Estimates for ideal, clean interfaces

ML-estimated r2SCAN+rVV10 gives the hexagonal Ta3AlC2(0001)/monoclinic InTaO4(110) interface (remark: this method failed a lab check: work of separation) a work of interfacial separation of 2.67 J m⁻².